hexagonal Pt4ThK in P6/mmm, #191 by ML-r²SCAN → interband ε2 (2 eV) 13.3
C7H8O2Se in R3 by ML-r2SCAN with spin–orbit coupling → conduction spin splitting coefficient α 0.0752 eV Å
Al0.625Ga0.375As0.125P0.875/Si0.875Sn0.125 on GaSb(001) by ML-HSE06 with spin–orbit coupling → estimated first layer's gap 0.62 eV
hexagonal Gd2ZrSi7RhAu6 in P6/mmm, #191 by ML-r²SCAN → reflectance (650 nm) 52.8 %
orthorhombic Cs2HBO2 in Cmc2_1, #36, at T = 300 K by ML-r²SCAN → median speed (heat carriers) 1.44 km/s
monoclinic CuMg3O9P2 (110) in C2/m, #12 by ML-r²SCAN → estimated gap at face 0.66 eV
monoclinic Pd2Ni13CdVY3 in C2/m, #12 by ML-r²SCAN → spin polarisation of current 12 %
triclinic WVAgO6 in P-1, #2 by ML-r2SCAN+U → Poisson ratio 0.318